Machine-learning estimates, not calculations

Within estimated HSE, a H interstitial defect complexed with a vanadium interstitial defect in wurtzite GaN is found to have an E_b (E_F at the CBM, positive if bound) of 1.33 eV. Within ML-HSE, Ca replacing Hf complexed with a N interstitial defect in m-HfO2 is found to have an E_b (Ca_Hf⁻² + N_i⁻³ → (Ca_Hf–N_i)⁻⁵, positive if bound) of -0.92 eV. A missing O atom complexed with a Ni interstitial defect in alpha-Al2O3 [R-3c, no. 167] was studied in ML-HSE, where its E_b (v_O⁺¹ + Ni_i⁺¹ → (v_O–Ni_i)⁺², positive if bound) equals 1.1 eV. Within ML-estimated HSE, Y replacing Si complexed with a missing Si atom in α-quartz SiO2 [P3221, no. 154] is found to have an E_b (Y_Si⁻¹ + v_Si⁻¹ → (Y_Si–v_Si)⁻², positive if bound) of 2.99 eV.